Output of a DFT surrogate for known or invented materials.

Crystal; Symmetry; Theory; S-wave velocity V_S [km/s]
La5 N1 Sn3; C2/m, monoclinic; ML-r²SCAN; 2.10